compound & space group & system & functional & change of net moment [μB] \\
\hline
monoclinic SrS$_{2}$ & C2/c & neutral V$_\text{S}$, sulfur-rich environment & ML-DFT (r2SCAN) & 0.0 \\